a-Hf–Mg–Al–Si–O (29.6 at.% Hf, 2.4 at.% Mg, 1.4 at.% Al, 1 at.% Si and 65.6 at.% O); ML-r2SCAN (remark: a learned potential made the glass); static dielectric constant: 17.9
a-In–Al–Si–Ge–O (17.2 at.% In, 7.5 at.% Al, 6.7 at.% Si, 6 at.% Ge and 62.5 at.% O); ML-r2SCAN (remark: a learned potential made the glass); static dielectric constant: 10.7